# Neural-network predictions for known or invented materials (not simulated directly)

1. CuSn3GeSe7 [#173]: ML-r2SCAN+rVV10 second-order elastic constant C11 63 GPa
2. Ba9Zr2Ga6Cu12Pb [C2/m]: ML-DFT-r2SCAN unscreened Drude plasma frequency ħω_p 1.90 eV